These calculated values have been blurred a little, so none is exact

With approximate HSE06, we obtain for the N_O substitutional defect adjacent to a single Mg atom replacing Al in α-Al2O3 (remark: Mg_Al–N_O(-2) is lower with its parts further apart) a binding energy at E_F = mid-gap of -1.13 eV.

With approximate HSE06, we obtain for the nearest-neighbour pair of an interstitial C atom and an extra C atom between lattice sites in 4H-SiC [P63mc] a binding energy at E_F = the valence band's top of 0.88 eV.

With approximate HSE06, we obtain for C on O's site next to S on O's site in alpha-quartz SiO2 (remark: C_O–S_O(-1) has rearranged away from the named sites) a binding energy (positive if they attract) (C_O(-1) + S_O(0) → C_O–S_O(-1)) of 0.9 eV.

Calculations on Al on Si's site next to Al on Si's site in zircon-type ZrSiO4 with approximate HSE06 yield a pair binding energy (Al_Si(-1) + Al_Si(-1) → Al_Si–Al_Si(-2)) of -0.01 eV.

Calculations on the first-neighbour pair formed by Li occupying one Al site and the Ge_Al substitutional defect in wurtzite AlN [P63mc] with approximate HSE06 yield a charge-neutral pair binding energy of 4.58 eV.

Calculations on substitutional Ca on the Ga sublattice next to a Ge atom occupying a Ga site in wurtzite GaN [P63mc] with approximate HSE06 yield a binding energy, neutral complex from neutral partners of 3.46 eV.

With approximate HSE06, we obtain for a nearest-neighbor pair of a vacancy on the C site and As on the C site in C [Fd-3m] a binding energy (positive if they attract) (As_C(+1) + v_C(-1) → As_C–v_C(0)) of 7.21 eV.

Calculations on Na on Sr's site next to Sc on Ti's site in tetragonal SrTiO3 [I4/mcm] with approximate HSE06 (remark: sensitive to the host's soft mode; the perfect host can distort, which the reference lacks; the host may rearrange around Na_Sr–Sc_Ti(0)) yield an association energy for Na_Sr(-1) + Sc_Ti(-1) + 2 h⁺ → Na_Sr–Sc_Ti(0) of 0.81 eV.

Calculations on a S_O substitution next to an extra, interstitial N atom in monoclinic HfO2 with approximate HSE06 (remark: S_O–N_i(+8) may not be converged; S_O–N_i can rearrange into a lower defect; the host may rearrange around S_O(+6); S_O(+6) may not be converged; N_i can rearrange into a lower defect; a level of S_O–N_i may be missing) yield a charge-conserving binding energy for S_O(+6) + N_i(+2) → S_O–N_i(+8) of -1.65 eV.

With approximate HSE06, we obtain for In substituting for Ga paired with Li replacing a Ga atom in monoclinic Ga2O3 a complex binding energy for total charge -2 of 0.06 eV.

Calculations on Li on Zn's site next to a vacancy of In in InGaZnO4 [P2/m] (an ordered alloy) with approximate HSE06 (remark: Li_Zn–v_In(0) can rearrange into a lower defect; the host may rearrange around Li_Zn–v_In(0); Li_Zn–v_In can rearrange into a lower defect; the host may rearrange around v_In(0)) yield a E_B (neutral) of 1.03 eV.

With approximate HSE06, we obtain for the Hf_La-N_O complex in hexagonal La2O3 (remark: a level of Hf_La–N_O(-1) may be missing; a level of Hf_La(0) may be missing) a binding energy (attraction positive) for Hf_La(0) + N_O(-1) → Hf_La–N_O(-1) of 0.33 eV.

With approximate HSE06, we obtain for the Ta-on-Zr substitution as a nearest neighbour of Sr on the Zr sublattice in monoclinic ZrO2 [P21/c] a binding energy (positive if they attract) (Sr_Zr(-2) + Ta_Zr(+1) → Sr_Zr–Ta_Zr(-1)) of -0.03 eV.

Calculations on the Na_Ca-F_i complex in CaF2 [Fm-3m] with approximate HSE06 yield a binding energy, neutral complex from neutral partners of 0.61 eV.

Calculations on the first-neighbour pair formed by the Nb_Mo substitutional defect and F substituting for S in molybdenite (MoS2) [P63/mmc] with approximate HSE06 yield a pair binding energy (F_S(+1) + Nb_Mo(-1) → F_S–Nb_Mo(0)) of 0.61 eV.

With approximate HSE06, we obtain for the V_Zn defect with substitutional Al on the Zn site as its nearest neighbour in wurtzite ZnO [P63mc] a defect-pair binding energy for Al_Zn(+1) + v_Zn(0) → Al_Zn–v_Zn(+1) of 0.18 eV.